Predictions of a model fitted to DFT for materials that may not exist (not first-principles results).

Ca4In2N in I41/amd, tetragonal, V(In)^{0} center, In-rich
functional: ML-r2SCAN meta-GGA
defect formation energy: 2.17 eV